Machine-learning estimates, not calculations

{"formula": "Nb3Sn(110) [Pm-3n] on a CdSe(110) [F-43m] substrate", "xc": "ML-r²SCAN+rVV10", "remark": "this method failed a lab check: work of separation", "work of separation W_sep [J/m2]": 2.3}
{"formula": "SnTe(110) [Fm-3m] on a RbI(110) [Fm-3m] substrate", "xc": "ML-r²SCAN+rVV10", "work of separation W_sep [J/m2]": 0.2}